Surrogate-model predictions (not simulated directly).

With ML-hybrid DFT (HSE06), we obtain for Sc(GaH<sub>4</sub>)<sub>3</sub> (Fm-3c) a predicted band gap of 4.11 eV.